{"compound": "ordered Cd0.75Zn0.25Se", "space_group": "R3m", "system": "neutral vacant selenium site, selenium chemical potential at its upper limit", "method": "ML-r²SCAN+rVV10", "E_form [eV]": 2.60}
{"compound": "NaSbTe2", "space_group": "R-3m", "system": "neutral Sb vacancy, Sb-rich", "method": "ML-r²SCAN+rVV10", "E_form [eV]": 2.03}
{"compound": "Rb2CeYSe4", "space_group": "P2/m", "system": "neutral Ce vacancy, Ce-rich", "method": "ML-r²SCAN+rVV10", "E_form [eV]": 5.28}
{"compound": "C4Hf8P", "space_group": "R-3m", "system": "neutral vacant phosphorus site, phosphorus chemical potential at its upper limit", "method": "ML-DFT (r2SCAN)", "E_form [eV]": 3.59}